A fitted model's guesses for materials that may not exist (not simulated directly).

| Formula | Symmetry | System | Functional | Remark | Result |
|---|---|---|---|---|---|
| Hf2Ni/Si(111) Schottky junction | - | - | ML-r2SCAN | - | interface energy per unit area -0.33 J m⁻² |
| Sc6Cu5Al | Cmmm | - | ML-r2SCAN | - | formation enthalpy -0.30 eV atom⁻¹ |
| Nb (niobium) | - | isolated Sb impurity | ML-r2SCAN | - | heat of solution ΔH_sol from the pure element -1.06 eV |
| baryte (barium sulfate) | - | - | ML-HSE06 | - | ε_inf 2.65 |
| crystalline NbMo on an a-SiO2 substrate | - | - | ML-r2SCAN | a learned potential made the glass | work of adhesion W_ad for rigid separation 1.92 J m⁻² |
| Hf3Si6Ge3N16 | P21 | - | ML-HSE06 | - | ε_inf 4.78 |
| Ba2LaTaO6 | P21/c | W on Ta's site | ML-HSE06 | further charges may be stable | E(0/-) - E_VBM 4.30 eV |
| tetragonal BrCl7F8Sr8 | P4/nmm, tetragonal | - | ML-r2SCAN | - | effective mass of holes 3.2 m0 |
| amorphous Au51Ta49 oxynitride with 50% N | - | - | ML-r2SCAN | a learned potential made the glass | dielectric constant κ (static) 24.5 |
| IrGa/Si(001) Schottky junction, with Te segregation | - | - | ML-r2SCAN with HSE06 band edges | this method failed a lab check | Schottky barrier to the conduction band 0.42 eV |
| cubic C8NbY7 | Fm-3m, cubic | - | ML-r2SCAN | - | formation enthalpy -0.34 eV atom⁻¹ |
| PbTi on amorphous Al2O3 with 4.5 O/nm² between them | - | - | ML-r2SCAN | a learned potential made the glass; this method failed a lab check | effective work function of the metal on the dielectric 4.25 eV |
| MnSi/InP(110) Schottky junction | - | - | ML-r2SCAN | - | interface energy per unit area 2.03 J m⁻² |
| LuB2/AlGaN2(0001) Schottky junction | - | - | ML-r2SCAN | - | interface energy per unit area -0.15 J m⁻² |
| Ga(010) on Al2O3(100) (β-gallia structure) | - | - | ML-r2SCAN+rVV10 with HSE06 band edges | - | Schottky barrier to the conduction band 3.32 eV |
| melt-quenched amorphous lanthanum silicon aluminum oxide (La0.63Si0.22Al0.15O1.61) | - | - | an ML model of a learned potential | - | ρ 5.14 g/cm3 |